| formula | space group | system | theory | remark | result |
|---|---|---|---|---|---|
| a-AgAsS (atomic ratio Ag:As:S = 11:42:47) | - | - | ML-r²SCAN with HSE06's shift | a learned potential made the glass; this method failed a lab check | predicted Tauc optical gap 1.43 eV |
| Pt(111)/1L-SnSe junction | - | - | ML-r²SCAN+rVV10 with HSE06 band edges | this method failed a lab check | Schottky barrier height for electrons 0.87 eV |
| SnSc$_{3}$La$_{3}$Ge | #111 | - | ML-r²SCAN, quasi-harmonic to first order | - | average linear CTE at room temperature (r2SCAN) 11.0 ppm/K |
| Ir$_{3}$Rh$_{2}$Fe$_{3}$ | #47 | - | ML-r2SCAN | without LO-TO splitting | highest optical phonon frequency at Γ 249 cm-1 |
| cubic Ac(100)/tetragonal AgIn$_{5}$Se$_{8}$(001) | - | - | ML-r²SCAN+rVV10 with HSE06 band edges | this method failed a lab check | Schottky barrier height for electrons 0.46 eV |
| rhombohedral Sr$_{2}$NBr(10-14)/cubic GaAs(111)A heterojunction, fit 2 | - | - | ML-r²SCAN+rVV10 with HSE06 band edges | - | valence band offset of the film with respect to the substrate -1.09 eV |
| FeRb$_{2}$F$_{4}$ | #139 | - | ML-r²SCAN+U | - | CBM effective mass 0.53 m_0 |
| Al(001)/BaO(001) (rock salt structure) interface | - | - | ML-r²SCAN+rVV10 | this method failed a lab check | work of separation 1.03 J m-2 |
| orthorhombic CsS(101) with a cubic KMgF$_{3}$(100) overlayer | - | - | ML-r²SCAN+rVV10 | this method failed a lab check | work of separation 0.42 J m-2 |
| a-Y$_{0.9}$Nb$_{0.1}$O$_{1.6}$–Si interface | - | - | ML-r²SCAN with hybrid band edges | a learned potential made the glass; this method failed a lab check | electron barrier height 1.48 eV |
| TlSr$_{3}$N | #12 | - | ML-r2SCAN | - | predicted bandgap 0.00 eV |
| cubic Cu(100)/orthorhombic AgCu$_{2}$PS$_{4}$(110) | - | - | ML-r²SCAN+rVV10 with HSE06 band edges | this method failed a lab check | Schottky barrier height for electrons 1.40 eV |
| Zr3SnB5 | P-3m1 | Sn migration by the vacancy mechanism, path: the easiest | ML-r²SCAN on a learned potential's paths | - | migration energy barrier 1.12 eV |
| Ag3B5O9 | P-6m2 | (0001) surface | an ML model of the study of adsorption in HSE06+D4 (starting from r²SCAN's structures) | - | energy of adsorption of NH$_{3}$ from the D4-corrected HSE06 hybrid functional -1.13 eV |
| Be3(PO4)2 | C2 | - | ML-r2SCAN | - | electronic part of the relative permittivity at the r²SCAN level 2.61 |
| cubic Mg$_{3}$P$_{2}$(110) with a cubic BaO(100) overlayer | - | - | ML-r²SCAN+rVV10 | this method failed a lab check | work of separation 0.98 J m-2 |